At the ML-r2SCAN+rVV10 level, orthorhombic C5H3Br2N in Pnma shows a ΔHf of 0.1 eV atom⁻¹.
According to ML-r2SCAN+U, Mg3V4(PO4)6 in P-1 (at 300 K) has an isotopically pure lattice thermal conductivity of 5 W/(m K).
At the ML-r2SCAN+rVV10 level, monoclinic Cr2OBr3 in C2/m shows an effective mass (holes) of 6 m_e.
According to ML-r2SCAN+rVV10, amorphous Hf47Al30W23 oxide (remark: a learned potential made the glass) has an E_form of -3.1 eV atom⁻¹.